Br6 Pt1 Rb2 [Fm-3m, No. 225] by ML-HSE06 → reflectance in the transparent region below the gap 0.101
Fr1 O3 [P21/c, No. 14] by ML-HSE06 → reflectance in the transparent region below the gap 0.0526
As4 Mn3 O16 Zn3 [P21/c, No. 14] by ML-HSE06 → reflectance in the transparent region below the gap 0.077
Ag2 Po1 S3 Y2 [Cm, No. 8] by ML-HSE06 → reflectance in the transparent region below the gap 0.224
Ba1 N2 Zr1 [R-3m, No. 166] by ML-HSE06 → reflectance in the transparent region below the gap 0.242
Hf1 O1 S1 [P4/nmm, No. 129] by ML-r2SCAN → reflectance in the transparent region below the gap 0.237
Ca2 O7 Ti2 [Cm, No. 8] by ML-r2SCAN → reflectance in the transparent region below the gap 0.113
AgHTeOF4 [P21] by ML-r2SCAN → reflectance in the transparent region below the gap 0.0616